Task: estimate the ML-r2SCAN+rVV10 with HSE06 band edges result for a film of Pnma SrZrO₃(001) on F-43m InAs(100), coincidence cell 2.
Answer: valence band offset (SrZrO₃ relative to InAs) -3.2 eV

Q: What does ML-r2SCAN+rVV10 with HSE06 band edges give for a film of R-3m LaSb₅O₁₂(10-14) on F-43m InSb(110)?
A: The valence band offset (LaSb₅O₁₂ relative to InSb) is -3.0 eV.

Task: estimate the ML-r2SCAN+rVV10 with HSE06 band edges result for a film of R-3m RbTbSe₂(10-14) on F-43m CdSe(110) (remark: 4f levels left out).
Answer: valence band offset (RbTbSe₂ relative to CdSe) 0.1 eV

Q: What does ML-r2SCAN+rVV10 with HSE06 band edges give for a film of P-3m1 ZrSe₂(0001) on P6₃/m Si₃N₄(0001)?
A: The valence band offset (ZrSe₂ relative to Si₃N₄) is 0.2 eV.